All values below are estimates from a machine-learned model of what the named method would give, not calculations or measurements. Some random noise has been added.

We consider an interface holding S impurities at 6.3e14 cm⁻² between Rh(111) and FeSi-type CoSi(001) (remark: not checked against measurements), for which the ML-estimated r2SCAN relaxed interfacial work of separation is 1.0 J/m².
The ML-estimated r2SCAN data give the bulk-to-interface segregation energy for an extra Cr atom between lattice sites at the interface of SiGe(110) with an overlayer of NiSi2 (remark: an idealized interface) as -2.5 eV.
The ML-estimated r2SCAN result for the work of separation after relaxation of the Rh(001)-on-HfO2(-111) (baddeleyite structure) interface carrying B at a coverage of 1/4 ML (remark: not checked against measurements) is about 0.8 J/m2.
Evaluating the complex binding energy (sum of the two neutral formation energies minus that of the neutral pair) for the nearest-neighbour pair of an adsorbed N atom and F substituting for Se in monolayer MoSe2 with ML-estimated HSE06 gives 0.8 eV.
We consider the nearest-neighbour configuration of one Si atom in place of a host O atom and an extra Mn atom between lattice sites in GeO2 (P3121), for which the ML-estimated HSE06 pairing energy (isolated neutral defects minus neutral pair, positive if bound) is 2.7 eV.
The ML-estimated r2SCAN functional places the best-site segregation energy (interface minus semiconductor interior) for a single Pd interstitial sitting between the Zn film and the Si(001) surface (remark: an idealized interface) at -1.93 eV.
With the ML-estimated HSE06 functional, the sequential binding energy (energy with which the preformed neutral cluster holds one further neutral interstitial) for a single Zn2V defect in Si (Fd-3m) with the F interstitial attached works out to 3.0 eV.
ML-estimated r2SCAN+rVV10 | Co(0001) on ZrSiO4(100) (zircon structure) with an amount of H equivalent to 0.20 ML trapped beneath the film (remark: this method failed a lab check: a work of adhesion's change between two substrates) | impurity-modified work of separation | about 0.91 J/m2
The table lists the ML-estimated r2SCAN segregation energy (dopant energy at the best interface site minus that inside the semiconductor) for the Ru interstitial sitting between the BaGe film and the Si(001) surface (remark: an idealized interface) as -0.9 eV.
Applied to In(101) deposited over 9.2e14 H atoms per square centimetre on Al-ended Ta2AlC(0001) (211 MAX structure) (remark: this method has passed no lab check, and failed one on pairs that react), ML-estimated r2SCAN+rVV10 gives the relaxed work of separation as 0.9 J/m².
The ML-estimated r2SCAN+rVV10 prediction for the relaxed interfacial work of separation of Ni(111) on HfSiO4(100) (zircon structure) with 2.6 atoms of Mn per square nanometre where the two meet (remark: this method failed a lab check: a work of adhesion's change between two substrates) is 1.1 J/m2.
Note that the ML-estimated r2SCAN bulk-to-interface transfer energy (dopant energy at the best interface site minus that in the semiconductor) for N on a host lattice site at the buried interface of AuCu3-covered Si(001) (remark: an idealized interface) is -1.18 eV.
At the ML-estimated r2SCAN+rVV10 level, the impurity-modified work of separation for the TiN(001)/rutile-type TiO2(100) junction incorporating 9.9 F atoms per square nanometre (remark: this method failed a lab check: a work of adhesion's change between two substrates) is about 0.8 J/m2.
